Estimates for ideal, clean interfaces

Crystal  Functional  Remark  Work of separation [J/m²]
tetragonal Pt3Ge (101)/tetragonal TiAl (001)  ML-estimated r2SCAN+rVV10  -  5.16
trigonal Sc2C (10-10)/orthorhombic Ba2ZnBi2 (110)  ML-estimated r2SCAN+rVV10  this method failed a lab check: work of separation  1.09
Pm-3m LaPb3(111) on Pnma ZrGe(001)  ML-estimated r2SCAN+rVV10  -  1.56
orthorhombic YGe3 (001)/tetragonal Pt2Si (101)  ML-estimated r2SCAN+rVV10  -  2.68
cubic PbSe (100)/tetragonal Ba2ZnN2 (101)  ML-estimated r2SCAN+rVV10  -  0.74
cubic YAg (100)/cubic PdCu3 (110)  ML-estimated r2SCAN+rVV10  -  4.1
cubic TaRuSb (110)/cubic TmNiSb (110)  ML-estimated r2SCAN+rVV10  -  3.68
cubic InTe (111)/hexagonal NbSi2 (0001)  ML-estimated r2SCAN+rVV10  -  1.56
rhombohedral Sb2Te2Se (0001)/tetragonal ZrO2 (101)  ML-estimated r2SCAN+rVV10  -  0.34
cubic Ag2O (100)/orthorhombic Ca2Ge (100)  ML-estimated r2SCAN+rVV10  -  2.91
P63/mmc Ti(0001) on P-3m1 CaZn2As2(0001)  ML-estimated r2SCAN+rVV10  this method failed a lab check: work of separation  2.69
P6/mmm MgB2(0001) on Fd-3m PrMg2(111)  ML-estimated r2SCAN+rVV10  -  4.07
tetragonal Nb3B2 (100)/cubic TbAs (100)  ML-estimated r2SCAN+rVV10  -  2.38
cubic Mo3Si (110)/tetragonal NbGa3 (112)  ML-estimated r2SCAN+rVV10  -  4.02
orthorhombic NiB (010)/cubic ScNiSb (110)  ML-estimated r2SCAN+rVV10  this method failed a lab check: work of separation  2.31
monoclinic TiS3 (10-1)/cubic CdF2 (110)  ML-estimated r2SCAN+rVV10  -  0.61
Im-3m K(110) on I4/mmm Tb2O2Te(103)  ML-estimated r2SCAN+rVV10  this method failed a lab check: work of separation  0.59
cubic ZrRu (100)/tetragonal ThOTe (001)  ML-estimated r2SCAN+rVV10  this method failed a lab check: work of separation  1.66
cubic Pb (100)/tetragonal MoO2 (001)  ML-estimated r2SCAN+rVV10  -  1.11
SiC (110) [F-43m]/orthorhombic LaLuO3 (001)  ML-estimated r2SCAN+rVV10  -  2.47
cubic LiTl (111)/tetragonal CuGaS2 (110)  ML-estimated r2SCAN+rVV10  this method failed a lab check: work of separation  1.12
I4/m Ba2CaWO6(110) on Pm-3m RbAu(100)  ML-estimated r2SCAN+rVV10  -  0.68
rhombohedral CaCN2 (11-20)/cubic LiBr (110)  ML-estimated r2SCAN+rVV10  -  0.5
C2/m Nb2Se(001) on Fd-3m Ge(111)  ML-estimated r2SCAN+rVV10  this method failed a lab check: work of separation  1.18